Rough figures, taken from calculations and perturbed at random

With approximate HSE06, we obtain for a boron atom occupying a gallium site next to manganese in place of one gallium atom in wurtzite GaN a binding energy (positive if they attract) (B_Ga(0) + Mn_Ga(+1) → B_Ga–Mn_Ga(+1)) of -0.19 eV. With approximate HSE06, we obtain for zirconium at a hafnium site beside tungsten on the hafnium site in monoclinic HfO2 an energy of the +2/+1 transition below the conduction band bottom of 3.19 eV. With approximate HSE06, we obtain for a H_i interstitial beside Li replacing a Ga atom in β-Ga2O3 a thermodynamic charge transition level (0/-1) from the valence band of 1.61 eV. Calculations on O in place of one C atom paired with a Sc_Si substitution in 4H-SiC in P63mc with approximate HSE06 yield a E(+1/0) − E_VBM of 2.67 eV. With approximate HSE06, we obtain for a complex of substitutional Zn on the Al site and the V_Al defect at nearest-neighbour separation in alpha-Al2O3 (remark: Zn_Al–v_Al(-4) may not be converged; Zn_Al–v_Al can rearrange into a lower defect; v_Al can rearrange into a lower defect) a complex binding energy with E_F at the conduction band's bottom of -1.34 eV. With approximate HSE06, we obtain for a nearest-neighbor pair of interstitial hydrogen and titanium in place of one aluminum atom in wurtzite AlN a 0/-1 ionization level above the VBM of 3.86 eV. Calculations on Ca on Zr's site next to Ca on Zr's site in monoclinic ZrO2 with approximate HSE06 (remark: the host may rearrange around Ca_Zr–Ca_Zr(+1); a lower state of Ca_Zr–Ca_Zr(+1) may be missing; the host may rearrange around Ca_Zr(0)) yield a charge-conserving binding energy for Ca_Zr(0) + Ca_Zr(0) + h⁺ → Ca_Zr–Ca_Zr(+1) of 0.81 eV.